Crystal; Symmetry; Theory; Result
orthorhombic AlGaSc2; Pmma; ML-r2SCAN meta-GGA; mean acoustic wave velocity 3.6 km s⁻¹
orthorhombic Zn3CuZr2; Pmm2; ML-r2SCAN meta-GGA; ρ0 × λ 13 ×10⁻¹⁶ Ω m²
monoclinic CuMg4Y5; P2_1/c; ML-r2SCAN meta-GGA; θD 283 K
orthorhombic ZnLu2Se4; Pnma; ML-r2SCAN+rVV10; highest phonon frequency ω_max 248 cm^-1
hexagonal PdBa2Si3; P6/mmm; ML-r2SCAN meta-GGA; absorptive part of the interband relative permittivity at 5 eV 6.6
La3AlBi4; P-42m; ML-r2SCAN+rVV10; cohesion energy 4.2 eV per atom
cubic GaYO3; Pm-3m; ML-r2SCAN meta-GGA; ionic dielectric constant 70
orthorhombic SnCa2SiAs4; Cmc2_1; ML-r2SCAN meta-GGA; maximum longitudinal piezoelectric stress coefficient 0.9 C/m2
monoclinic SnMgY2O6; P2_1/c; ML-HSE06, on the structure from r2SCAN+U, of the electrons alone, at long wavelengths; refractive index n 1.9
trigonal SnP2O6F2; P-3m1; ML-r2SCAN+rVV10 shifted to the HSE06 gap; ideal solar conversion efficiency of a 0.5 micron thick PV cell without phonon-assisted absorption 0 %
Na4Ba3As4; P31m; ML-r2SCAN+rVV10; predicted band gap including spin-orbit coupling 0.7 eV
monoclinic Si17H11IN6; Cc; ML-r2SCAN+rVV10 shifted to the HSE06 gap; Δn (long-wavelength limit) 0.15